At the ML-RPBE level, the (210) surface of MnAu10Pd9 in I4/m shows a DFT-RPBE adsorption energy E_ads of H of -0.2 eV. According to ML-PBEsol, the (11-20) face of Sb2Sn8Ti42Zn7 in R-3m, No. 166 has a γ_surf of 1.9 J m⁻².